Estimated by a model fitted to DFT

| Formula | Theory | Work of interfacial separation [J/m2] |
|---|---|---|
| I4/mmm Hf3Te2(001)/Fd-3m PrMg2(111) | ML-r2SCAN+rVV10 | 1.12 |